Within ML-r2SCAN+U, Ti3AlInO9 [P21/c] (at 300 K) is found to have a lattice thermal conductivity without isotope scattering of 4 W m-1 K-1.

MgRh/c-BN(110) was studied in ML-r2SCAN with HSE06 band edges (remark: this method failed a lab check), where its n-type barrier height equals 2.7 eV.